# Values estimated by a neural network for real and hypothetical materials (not first-principles results)

With ML-r²SCAN, we obtain for the MgScZrN3 (10-10) surface [#156] an ionization energy of 4.36 eV.
Calculations on the BiCl3 bilayer with ML-r²SCAN+rVV10 (remark: this method failed a lab check) yield a work of separation W_sep of 0.192 J/m2.
Calculations on tetragonal PbTiO3(210) on top of cubic MgSe(100) with ML-r²SCAN+rVV10 (remark: this method failed a lab check) yield a W_sep of 1.10 J/m2.
Calculations on Y2PdCu3Ga4 [#115] with ML-HSE yield a predicted E_gap of 0.00 eV.